crystal & method & ΔG$_{seg}$ at grain boundaries [eV] \\
\hline
bromine in silver at 700 K & ML-r²SCAN & -0.5 \\
F in Au at 700 K & ML-r²SCAN & -0.4 \\